Predictions of a model fitted to DFT for real and hypothetical materials (not first-principles results)

Within ML-r²SCAN+D3, amorphous Te38Si26Sb19Se17 (remark: a learned potential made the glass) is found to have an estimated gap without tail states of 1.35 eV. Within ML-DFT-HSE06, amorphous Se66S18Sb11Bi5 (remark: a learned potential made the glass) is found to have an estimated gap without tail states of 1.80 eV. amorphous Si57S43 was studied in ML-DFT-HSE06 (remark: a learned potential made the glass), where its estimated gap without tail states equals 2.49 eV. Within ML-r²SCAN+D3, amorphous Te57Ge32As11 (remark: a learned potential made the glass) is found to have an estimated gap without tail states of 0.95 eV. amorphous Ti0.44Si0.28Ta0.21Mg0.07O1.66N0.25 was studied in ML-DFT-HSE06 (remark: a learned potential made the glass), where its estimated gap with tail states equals 3.51 eV. amorphous Te62Si22Ge16 was studied in ML-r²SCAN+D3 (remark: a learned potential made the glass), where its estimated gap without tail states equals 1.15 eV. amorphous Te90Sb6Si4 was studied in ML-r²SCAN+D3 (remark: a learned potential made the glass), where its estimated gap without tail states equals 0.86 eV. Within ML-r²SCAN+D3, amorphous As46Ga8Te26Se20 (remark: a learned potential made the glass) is found to have an estimated gap without tail states of 1.23 eV. Within ML-DFT-HSE06, amorphous Si0.9La0.1O1.14N0.54 (remark: a learned potential made the glass) is found to have an estimated gap with tail states of 4.49 eV. amorphous SiO2–SrO (66 mol% SiO2, 34 mol% SrO) was studied in ML-DFT-r2SCAN (remark: a learned potential made the glass), where its estimated gap with tail states equals 4.31 eV. amorphous Te42Ge37Se16Sb5 was studied in ML-DFT-HSE06 (remark: a learned potential made the glass), where its estimated gap without tail states equals 1.35 eV. amorphous Ge53Ta40La7 oxynitride with 6% N was studied in ML-DFT-HSE06 (remark: a learned potential made the glass), where its estimated gap with tail states equals 4.36 eV. Within ML-r²SCAN+D3, amorphous Ge53Se47 (remark: a learned potential made the glass) is found to have an estimated gap without tail states of 1.40 eV. Within ML-DFT-r2SCAN, amorphous Ta55Sb35Al10 oxynitride with 35% N (remark: a learned potential made the glass) is found to have an estimated gap with tail states of 2.35 eV. amorphous AlO0.83N0.45 was studied in ML-DFT-HSE06 (remark: a learned potential made the glass), where its estimated gap with tail states equals 3.81 eV. Within ML-DFT-HSE06, amorphous GeO2–La2O3–Y2O3 (74.2 mol% GeO2, 17 mol% La2O3, 8.8 mol% Y2O3) (remark: a learned potential made the glass) is found to have an estimated gap with tail states of 4.96 eV. amorphous Al2O3-Sc2O3 (molar ratio 52:48) was studied in ML-DFT-r2SCAN (remark: a learned potential made the glass), where its estimated gap with tail states equals 4.12 eV. amorphous Te56Ge18Se17Sb9 was studied in ML-r²SCAN+D3 (remark: a learned potential made the glass), where its estimated gap without tail states equals 1.06 eV. amorphous Al2O3–SiO2–Ta2O5 (39.8 mol% Al2O3, 43.8 mol% SiO2, 16.4 mol% Ta2O5) was studied in ML-DFT-r2SCAN (remark: a learned potential made the glass), where its estimated gap with tail states equals 3.86 eV. amorphous Te49Ge27Se17Ga7 was studied in ML-DFT-HSE06 (remark: a learned potential made the glass), where its estimated gap without tail states equals 1.41 eV. amorphous Si92Ta5Sc3 oxynitride with 18% N was studied in ML-DFT-HSE06 (remark: a learned potential made the glass), where its estimated gap with tail states equals 4.22 eV. Within ML-DFT-HSE06, amorphous Ta0.49Si0.48Al0.03O1.33N0.6 (remark: a learned potential made the glass) is found to have an estimated gap with tail states of 3.30 eV. amorphous Te65Ge27Si8 was studied in ML-DFT-HSE06 (remark: a learned potential made the glass), where its estimated gap without tail states equals 1.31 eV. Within ML-DFT-r2SCAN, amorphous SiO2–MgO–Al2O3 (46.3 mol% SiO2, 40.7 mol% MgO, 13 mol% Al2O3) (remark: a learned potential made the glass) is found to have an estimated gap with tail states of 4.24 eV. amorphous S47Sb28As25 was studied in ML-r²SCAN+D3 (remark: a learned potential made the glass), where its estimated gap without tail states equals 1.65 eV. amorphous Ti43Ta35Si22 oxide was studied in ML-DFT-HSE06 (remark: a learned potential made the glass), where its estimated gap with tail states equals 4.30 eV. amorphous Se10Si4S83Te3 was studied in ML-DFT-HSE06 (remark: a learned potential made the glass), where its estimated gap without tail states equals 2.93 eV. Within ML-DFT-r2SCAN, amorphous Al2O3–SiO2 (42.9 mol% Al2O3, 57.1 mol% SiO2) (remark: a learned potential made the glass) is found to have an estimated gap with tail states of 4.45 eV. amorphous Al56As44 oxynitride with 11% N was studied in ML-DFT-r2SCAN (remark: a learned potential made the glass), where its estimated gap with tail states equals 3.14 eV. Within ML-DFT-HSE06, amorphous Si0.6Al0.4O1.57N0.16 (remark: a learned potential made the glass) is found to have an estimated gap with tail states of 5.01 eV. amorphous SiO2–Al2O3–TiO2 (74.3 mol% SiO2, 14.3 mol% Al2O3, 11.4 mol% TiO2) was studied in ML-DFT-r2SCAN (remark: a learned potential made the glass), where its estimated gap with tail states equals 3.23 eV. amorphous Si14Ge10Sb7S69 was studied in ML-DFT-HSE06 (remark: a learned potential made the glass), where its estimated gap without tail states equals 3.13 eV.